# Neural-network predictions for known or invented materials (not simulated directly)

When a thallium-for-lead substitution in PbO in P4/nmm, no. 129 is calculated with ML-HSE06 (remark: further charges may be stable), the transition level above valence band (+1/0) is 0.21 eV.
When C16H18ClFO2 in P21 is calculated with ML-r2SCAN+rVV10, the estimated band gap is 3.80 eV.